Machine-learning estimates, not calculations

Task: estimate the surrogate hybrid DFT (HSE06) result for vanadium migration by the interstitial mechanism in La2O3 (P-3m1) (hexagonal, charge 0).
Answer: migration barrier 1.38 eV

Task: estimate the ML-predicted hybrid DFT (HSE06) result for Ag at the Zn position paired with Se at the O position in OZn.
Answer: association energy for Ag_Zn⁰ + Se_O⁰ ⇌ (Ag_Zn–Se_O)⁰ (> 0 is attractive) 0.53 eV

Q: What does ML-estimated hybrid DFT (HSE06) give for Ga at the Ge position paired with a H interstitial defect in zinc-blende Si0.5Ge0.5 (F-43m) (alloy in an ordered configuration)?
A: The association energy for Ga_Ge⁻¹ + H_i⁺¹ ⇌ (Ga_Ge–H_i)⁰ (> 0 is attractive) is 0.77 eV.

Task: estimate the surrogate hybrid DFT (HSE06) result for N at the F position paired with a missing F atom in CaF2 (Fm-3m) (remark: shallow levels aren't counted).
Answer: ε(+4/+3) − Ev 1.42 eV

Q: What does ML-predicted DFT (r2SCAN) give for interstitial Te (Te_i) diffusion in zircon-type O4SiZr (charge state +2)?
A: The migration barrier is 0.75 eV.

Q: What does ML-predicted hybrid DFT (HSE06) give for P on O's site next to Si on Hf's site in HfO2 (Pca21) (remark: shallow levels aren't counted)?
A: The Ec − ε(+7/+5) is 4.85 eV.

Task: estimate the ML-hybrid DFT (HSE06) result for substitutional As paired with substitutional Be in Si.
Answer: association energy for As_Si⁺¹ + Be_Si⁻² ⇌ (As_Si–Be_Si)⁻¹ (> 0 is attractive) 1.12 eV

Task: estimate the surrogate hybrid DFT (HSE06) result for Ta at the Zr position paired with W at the Zr position in monoclinic O2Zr (P21/c).
Answer: association energy for neutral defects (> 0 is attractive) 0.14 eV